Learned estimates of DFT results for possibly hypothetical materials (not calculations).

ML-r²SCAN+rVV10 with HSE06 band edges run on Immm LiC (101)/Fm3̄m MgS (100) heterojunction finished: hole barrier from LiC into MgS = -1.5 eV
ML-r²SCAN+rVV10 with HSE06 band edges run on titanium disulfide (R3̄m, #166), Cl incorporated on the S sublattice (Cl_S), under the most favorable growth conditions for the defect (remark: further charges may be stable) finished: defect formation enthalpy with the Fermi energy at midgap = 0.1 eV
ML-DFT (r2SCAN) run on NiSe (P63/mmc) finished: bulk modulus B = 102 GPa
ML-HSE06+SOC run on junction between In₀.₃₇₅Ga₀.₆₂₅As and ZnS₀.₃₁₂₅Te₀.₆₈₇₅ (substrate: InP(001)) (remark: this method failed a lab check) finished: electron barrier from In₀.₃₇₅Ga₀.₆₂₅As into ZnS₀.₃₁₂₅Te₀.₆₈₇₅ = 0.9 eV
ML-r²SCAN+U run on Cu2PtO3 (Cccm) finished: rigidity modulus = 35 GPa
ML-r²SCAN+rVV10 with HSE06 band edges run on monolayer MoSi2N4 on Td-WTe2 (remark: this method failed a lab check) finished: φ_Bn = 0.9 eV
ML-DFT (r2SCAN) run on intermetallic Sc₁₁Ni₄Cr₉ (P3m1, #156) finished: predicted energy band gap = 0.0 eV
ML-r²SCAN+rVV10 run on C₅H₃PTaN₃S (P2₁/c, #14) finished: predicted energy band gap = 1.6 eV
ML-DFT (r2SCAN) run on Y₂Ti₁₅Si₆Au₄(101̄4) surface (P3̄m1, #164) finished: E_surf = 1.8 J/m^2
ML-r²SCAN+rVV10 with HSE06 band edges run on Cmc2₁ SrBi₂Ta₂O₉ (100)/P4̄m2 AlInAs₂ (100) [zincblende (110)] heterojunction finished: hole barrier from SrBi₂Ta₂O₉ into AlInAs₂ = -2.7 eV
ML-DFT (r2SCAN) run on Ba2LaLuGa2O8 (P21) finished: isotropic average of the lattice thermal conductivity tensor at 300 K without isotopic disorder (phonon Boltzmann equation, r2SCAN meta-GGA) = 1.5 W/mK
ML-hybrid DFT (HSE06) run on In₉V₃Al₆Mn₂Se₃₀ (I222, #23) finished: predicted energy band gap = 1.2 eV
ML-r²SCAN+rVV10 with HSE06 band edges run on I4̄2m Cu₂ZnGeS₄ (110)/P2₁/c LaTaO₄ (100) heterojunction finished: hole barrier from Cu₂ZnGeS₄ into LaTaO₄ = 2.1 eV
ML-DFT (r2SCAN) run on intermetallic Al₅La₂ (Ibam, #72) finished: predicted energy band gap = 0.0 eV
ML-DFT (r2SCAN) run on RbWCl₆ (rubidium tungsten chloride) (C2/c, #15) finished: heat of formation = -1.4 eV per atom
ML-r²SCAN+rVV10 run on SnMgNaKSe₄ (P422, #89) finished: rigidity modulus = 17 GPa
ML-r²SCAN+rVV10 run on PdVSe₃ (palladium vanadium selenide) (P3̄, #147) finished: predicted energy band gap = 0.0 eV
ML-r²SCAN+rVV10 with HSE06 band edges run on Cu (111) on top of LaGaO₃ (120) (orthorhombic perovskite structure) finished: φ_Bn = 2.4 eV
an ML model of a dielectric-dependent hybrid+SOC run on BaTiO3/PbSnO3 on Sr0.5Ca0.5SnO3(001) (remark: this method failed a lab check) finished: electron barrier from BaTiO₃ into PbSnO₃ = 0.3 eV
ML-r²SCAN+rVV10 run on amorphous Ge72Ba28 oxynitride with 46% N (remark: a learned potential made the glass) finished: density = 5.0 g cm⁻³
ML-r²SCAN+rVV10 run on a-Si₀.₅₃La₀.₂₅B₀.₂₂O₁.₇₆₅ (remark: a learned potential made the glass) finished: formation energy per atom = -3.1 eV per atom
ML-hybrid DFT (HSE06) run on Tc2SeS3 (P3m1), Se on Tc's site (remark: further charges may be stable) finished: ε(0/−1) − E_v = 0.8 eV
ML-hybrid DFT (HSE06) run on In₃SbS₆ (P2₁/m, #11) finished: high-frequency dielectric constant ε_∞ = 7.8
ML-DFT (r2SCAN) run on CdTc gate electrode on amorphous Al₂O₃ (remark: a learned potential made the glass; this method failed a lab check) finished: effective work function (EWF) = 3.9 eV